Surrogate-model predictions

1. Ru(10-11) [P6_3/mmc]/Nb2O5(100) [C2/c] junction: ML-predicted r2SCAN+rVV10 (remark: this method failed a lab check: work of separation) ideal work of separation 1.81 J m⁻²
2. Pm-3m ScAl3(110) on Pmc21 InGaN2(100) [wurtzite (11-20)]: ML-predicted r2SCAN+rVV10 (remark: this method failed a lab check: work of separation) ideal work of separation 2.41 J m⁻²
3. Cmcm ZrTe5(010) on Fm-3m Co2MnSi(111): ML-predicted r2SCAN+rVV10 ideal work of separation 1.84 J m⁻²
4. Pm-3m TlCl(110) on F-43m YNiBi(110): ML-predicted r2SCAN+rVV10 ideal work of separation 1.08 J m⁻²
5. SrSb2O6(10-11) [P-31m]/MgTiO3(0001) [R-3] junction: ML-predicted r2SCAN+rVV10 ideal work of separation 1 J m⁻²
6. P42/mnm MoO2(100) on Pn-3m Ag2O(100): ML-predicted r2SCAN+rVV10 (remark: this method failed a lab check: work of separation) ideal work of separation 2.54 J m⁻²
7. R-3m Bi(01-12) on I41md TaP(001): ML-predicted r2SCAN+rVV10 ideal work of separation 2.87 J m⁻²
8. HfMo2(100) [Fd-3m]/Ti6Ge5(010) [Ibam] junction: ML-predicted r2SCAN+rVV10 ideal work of separation 3.81 J m⁻²
9. Co2MnGe(100) [Fm-3m]/CaSe(100) [Fm-3m] junction: ML-predicted r2SCAN+rVV10 (remark: this method failed a lab check: work of separation) ideal work of separation 1.61 J m⁻²
10. Fd-3m YPt2(110) on Pm-3n Nb3Sn(110): ML-predicted r2SCAN+rVV10 ideal work of separation 5.3 J m⁻²
11. HfIr3(111) [Pm-3m]/Sc2C(0001) [P-3m1] junction: ML-predicted r2SCAN+rVV10 ideal work of separation 4.28 J m⁻²
12. Sn(101) [I4_1/amd]/Fe3Al(110) [Fm-3m] junction: ML-predicted r2SCAN+rVV10 ideal work of separation 2.43 J m⁻²
13. La4Ti3O12(10-14) [R-3]/MgGeN2(010) [Pna2_1] junction: ML-predicted r2SCAN+rVV10 ideal work of separation 1.71 J m⁻²
14. ε-TaN-type TaN(10−11) covered by Ir(001): ML-predicted r2SCAN+rVV10 (remark: this method has passed no lab check, and failed one on pairs that react) ideal work of separation 4.35 J m⁻²
15. LaCuO3(10-14) [R-3c]/Ba3SnO(110) [Pm-3m] junction: ML-predicted r2SCAN+rVV10 ideal work of separation 1.82 J m⁻²
16. NbB2(11-20) [P6/mmm]/Si(100) [Fd-3m] junction: ML-predicted r2SCAN+rVV10 (remark: this method failed a lab check: work of separation) ideal work of separation 2.62 J m⁻²
17. P6/mmm CoSn(0001) on Pnma Ni3B(010): ML-predicted r2SCAN+rVV10 ideal work of separation 4.52 J m⁻²
18. Co3O4(100) [Fd-3m]/BaTiO3(100) [Amm2] junction: ML-predicted r2SCAN+rVV10 ideal work of separation 2.36 J m⁻²
19. PrHg(111) [Pm-3m]/K2MgH4(001) [I4/mmm] junction: ML-predicted r2SCAN+rVV10 (remark: this method failed a lab check: work of separation) ideal work of separation 0.52 J m⁻²
20. Ge(100) [Fd-3m]/ZnSiAs2(100) [I-42d] junction: ML-predicted r2SCAN+rVV10 ideal work of separation 1.46 J m⁻²
21. MgGa2O4(001) covered by Mg(0001): ML-predicted r2SCAN+rVV10 (remark: this method failed a lab check: a work of adhesion's change between two substrates) ideal work of separation 0.74 J m⁻²
22. Hf(10-11) [P6_3/mmc]/Ba3As2O8(0001) [R-3m] junction: ML-predicted r2SCAN+rVV10 (remark: this method failed a lab check: work of separation) ideal work of separation 0.74 J m⁻²
23. PbF2(110) covered by Al3Sc(111): ML-predicted r2SCAN+rVV10 (remark: this method failed a lab check: a work of adhesion's change between two substrates) ideal work of separation 0.92 J m⁻²
24. SrSiO3(100) [C2/c]/InAs(110) [F-43m] junction: ML-predicted r2SCAN+rVV10 ideal work of separation 0.56 J m⁻²
25. Ge2As2Te5(0001) [P-3m1]/HfSe2(0001) [P-3m1] junction: ML-predicted r2SCAN+rVV10 ideal work of separation 0.24 J m⁻²
26. Cu3Al(100) [Pmmn]/Bi3Se4(0001) [R-3m] junction: ML-predicted r2SCAN+rVV10 ideal work of separation 0.83 J m⁻²
27. Pnma Sb2S3(100) on Pm-3m Sr3BiN(100): ML-predicted r2SCAN+rVV10 ideal work of separation 1.04 J m⁻²
28. Ta(110) on RuO2(101) (rutile structure): ML-predicted r2SCAN+rVV10 (remark: this method has passed no lab check, and failed one on pairs that react) ideal work of separation 5.16 J m⁻²
29. NbTe2(10-1) [C2/m]/NaScO2(10-14) [R-3m] junction: ML-predicted r2SCAN+rVV10 (remark: this method failed a lab check: work of separation) ideal work of separation 0.28 J m⁻²
30. I4/mcm TlSe(100) on F-43m InP(111)B: ML-predicted r2SCAN+rVV10 ideal work of separation 0.89 J m⁻²
31. LiCl(001) covered by Sn(100): ML-predicted r2SCAN+rVV10 (remark: this method failed a lab check: a work of adhesion's change between two substrates) ideal work of separation 0.28 J m⁻²
32. Nb5Te4(110) [I4/m]/TiAl3(101) [I4/mmm] junction: ML-predicted r2SCAN+rVV10 ideal work of separation 1.58 J m⁻²